Approximate values: calculated results with some random noise added.

Turning to S in place of N at the interface of Al0.25Ga0.75N on GaN(0001) (2.85×10¹⁴ per cm²), the approximate r2SCAN dopant energy at the interface relative to that in bulk Al0.25Ga0.75N amounts to -0.17 eV.
The approximate r2SCAN result for the migration barrier along [0 1 0] of migration of the S_{O}–Va_{O} pair in ZrO2 (No. 14, monoclinic, q = 0) (remark: In HSE06, in the smaller cell, the end of a hop relaxed to below the form that HSE06's barrier counts from, so that barrier may be too low by about 0.1 eV) is 2.51 eV.
Going by approximate r2SCAN, the 3D migration energy barrier Em for Sn migration by the vacancy mechanism in Rh (Fm-3m, fcc, on Rh's site, paired with a vacancy of Rh) should be about 1.84 eV.
As for Al on Ga2AsSb(001) (remark: this method failed a lab check: a barrier's change between two contacts on one III–V crystal; this method failed a lab check: a barrier's change between two nitrides or other such compounds on Si or Ge), the n-SBH with approximate r²SCAN with HSE06 band edges comes out at about 0.07 eV.
